formula, theory, remark, "effective gate work function φm,eff [eV]"
crystalline MoVN₂–a-Al₂O₃ interface, ML-r²SCAN, a learned potential made the glass; this method failed a lab check, 3.8
crystalline NbZrC2 on amorphous HfO2, ML-r²SCAN, a learned potential made the glass; this method failed a lab check, 4.0
CoSc on amorphous HfO2, ML-r²SCAN, a learned potential made the glass; this method failed a lab check, 3.4
largely disordered PtTl–a-HfO₂ interface, ML-r²SCAN, a learned potential made the glass; this method failed a lab check, 4.4
largely disordered LaY on amorphous HfO2, ML-r²SCAN, a learned potential made the glass; this method failed a lab check, 3.3
crystalline V₃Pt–a-ZrO₂ interface, ML-r²SCAN, a learned potential made the glass; this method failed a lab check, 3.9
Ti₃Be–a-SiO₂ interface, ML-r²SCAN, a learned potential made the glass; this method failed a lab check, 3.7
"W₃Co–a-ZrO₂ interface, with 4.5 interfacial O atoms per nm²", ML-r²SCAN, a learned potential made the glass; this method failed a lab check, 4.3
Ir₃Mo–a-ZrO₂ interface, ML-r²SCAN, a learned potential made the glass; this method failed a lab check, 4.6
"Tl–a-HfO₂ interface, with 7 interfacial O atoms per nm²", ML-r²SCAN, a learned potential made the glass; this method failed a lab check, 5.1
NbLa on amorphous SiO2, ML-r²SCAN, a learned potential made the glass; this method failed a lab check, 3.1
In3Al on amorphous ZrO2, ML-r²SCAN, a learned potential made the glass; this method failed a lab check, 3.8
crystalline W₃HfC₄–a-HfO₂ interface, ML-r²SCAN, a learned potential made the glass; this method failed a lab check, 4.0
"Mo₃Sr–a-Al₂O₃ interface, with 7 interfacial O atoms per nm²", ML-r²SCAN, a learned potential made the glass; this method failed a lab check, 3.3
crystalline V₃Sc–a-Al₂O₃ interface, ML-r²SCAN, a learned potential made the glass; this method failed a lab check, 3.5
largely disordered PtY on amorphous ZrO2 with 7 O/nm² between them, ML-r²SCAN, a learned potential made the glass; this method failed a lab check, 3.7